Surrogate-model predictions (not calculations)

compound, method, remark, Schottky barrier to the conduction band [eV]
TiGe2/AlGaN2(10-10) contact, ML-r2SCAN with HSE06 band edges, this method failed a lab check, 1.33
ScGe/4H-SiC(000-1) contact, ML-r2SCAN with HSE06 band edges, this method failed a lab check, 1.50
Zr2Ga/AlGaN2(0001) contact, ML-r2SCAN with HSE06 band edges, this method failed a lab check, 0.75
MoIr on CdZnTe2(110), ML-r2SCAN with HSE06 band edges, this method failed a lab check, 0.43